Crystal & Symmetry & System & Method & Remark & Result \\
\hline
LiTaSb2 & R3m & (10-14) surface & ML-r2SCAN & - & surface energy 0.43 J/m² \\
monoclinic Li4NiSbO6 & C2 & Ni diffusion via vacancies, ion charge: 3, path: the easiest & ML-r²SCAN on a learned potential's paths & - & activation barrier for hopping 1.48 eV \\
HfV in contact with a-HfO2, with 2 O/nm² at the interface & - & - & ML-r2SCAN & a learned potential made the glass; this method failed a lab check & effective work function (EWF) 3.56 eV \\
monoclinic ScTa2S6 & C2/m & (3 1 -3) surface plane & ML-r²SCAN+rVV10 & - & E_vac − E_F 5.22 eV \\
silicon tantalum yttrium oxynitride glass (Si0.56Ta0.38Y0.06O1.571N0.393) & - & - & ML-r2SCAN & a learned potential made the glass & ΔE_f -2.53 eV/atom \\
orthorhombic HgCdS2 & Pmn2_1 & Cd vacancy (V_Cd), in the growth that favours it most & ML-r²SCAN+rVV10 with HSE06 band edges & further charges may be stable & E_form (E_F at midgap) 1.72 eV \\
Sc2Pt2Ga & Immm & - & ML-r2SCAN & - & predicted band gap 0.00 eV \\
monoclinic AuTaGeS5 & Pm & - & ML-r²SCAN+rVV10 & - & E_form -0.59 eV/atom \\
amorphous SiO2/HfO2 stack with an oxide layer whose cations are 50% gallium and 50% ytterbium at a combined areal density of 10.9×10¹⁴ cm⁻² & - & - & ML-r2SCAN & a learned potential made the glass; this method failed a lab check; the HfO2 is largely crystalline & threshold voltage shift -0.069 V \\
monoclinic YAu3O6 & C2/c & - & ML-r2SCAN & - & bulk modulus K 112 GPa \\
bilayer ThS3 & - & - & ML-r²SCAN+rVV10 & this method failed a lab check & reversible work of separation per unit interface area 0.279 J/m² \\
triclinic Y7ZrW4N16 & P-1 & - & ML-r²SCAN, quasi-harmonic to first order & - & direction-averaged linear expansion coefficient α_L(300 K) computed with the r2SCAN functional 5.6 ppm/K \\